# Properties predicted by machine learning (not simulated directly)

At the ML-r²SCAN level, amorphous Si58B24Cu18 oxide (remark: a learned potential made the glass) shows a static dielectric constant of 4.5.
According to ML-r2SCAN with HSE06 band edges, Fe replacing Mg in CaMg₃(CO₃)₄ (space group R32, no. 155) (remark: further charges may be stable) has a (0/−) charge transition level above the VBM of 5.8 eV.
According to ML-r2SCAN+rVV10, melt-quenched amorphous Nb₀.₄₅Ta₀.₃₆Bi₀.₁₉O₂.₃₁ (remark: a learned potential made the glass) has a mass density of 6.2 g/cm^3.
At the ML-r2SCAN+rVV10 level, monolayer GaS on Bi(01-12) shows an unrelaxed separation energy per unit area of 0.3 J m⁻².
According to ML-HSE06, NaLiCeBr6 (space group P-31c) has a predicted band-gap energy of 2.5 eV.
At the ML-r²SCAN level, the (100) surface of HfZn (space group Pm-3m) shows a specific surface energy of 2.1 J m⁻².
At the ML-r2SCAN+rVV10 level, melt-quenched amorphous silicon aluminum oxynitride (Al/(Si+Al) = 0.27, N/(N+O) = 0.08) (remark: a learned potential made the glass) shows an E of 90 GPa.
At the ML-HSE06 level, double perovskite K₂NaAlH₆ shows a predicted band-gap energy of 3.6 eV.
According to ML-r²SCAN, UMgB₄ (space group Cmmm, no. 65) has a G of 154 GPa.
At the ML-r²SCAN level, NaAsN₂ (space group Pna2₁, no. 33) shows a G of 55 GPa.
According to ML-r2SCAN, from the Fermi surface, PtFeAl (space group Cmce, no. 64) has an average unscreened plasma frequency of 4.3 eV.
At the ML-r²SCAN level, ZrMoPt₆ (space group Pna2₁, no. 33) shows a G of 99 GPa.
According to ML-r2SCAN+D3, melt-quenched amorphous Se₀.₄₄As₀.₃₆Ge₀.₁Te₀.₁ (remark: a learned potential made the glass) has a predicted gap without tail states of 1.5 eV.
According to ML-GW (G₀W₀@r2SCAN), ZnSiSnO5 (space group Pn-3) has a predicted band-gap energy of 5.1 eV.
At the ML-r2SCAN+D3 level, melt-quenched amorphous Se₀.₄₅Te₀.₄₄Ga₀.₁₁ (remark: a learned potential made the glass) shows a predicted gap without tail states of 1.0 eV.
At the ML-r2SCAN+rVV10 level, KNbTe₂ (space group P6̄m2, no. 187) shows a predicted band-gap energy of 0.7 eV.
According to ML-r2SCAN, quasi-harmonic to first order, Y₃MnN (space group Pm3̄m, no. 221) has an αV/3 at 300 K (r2SCAN) of 10 10⁻⁶/K.
According to ML-r²SCAN, melt-quenched amorphous Al₀.₃₄Sr₀.₃₂Si₀.₁₈Ti₀.₁₆O₁.₅₁ (remark: a learned potential made the glass) has a per-atom formation energy of -3.2 eV/atom.
At the ML-r²SCAN level, a CaCd gate on a-HfO₂, interfacial oxygen 2 nm⁻² (remark: a learned potential made the glass) shows an unrelaxed interfacial separation energy per unit area of 3.0 J m⁻².
According to ML-HSE06, As replacing Se in ordered MgSe₀.₇₅S₀.₂₅ (space group Pmn2₁, no. 31) (remark: further charges may be stable) has a (0/−) charge transition level above the VBM of 1.7 eV.
At the ML-r2SCAN+rVV10 level, Ta7In3B3C (space group Cmmm) shows a predicted band-gap energy of 0.0 eV.
At the ML-HSE06 level, IrPTe (space group Pbca, no. 61) shows a predicted band-gap energy of 1.5 eV.
At the ML-HSE06 level, yttrium dichloride (space group P3̄m1, no. 164) shows a predicted band-gap energy of 0.5 eV.
According to ML-PBEsol, the (110) surface of W3Sn (space group Pm-3n) has a work function of 4.6 eV.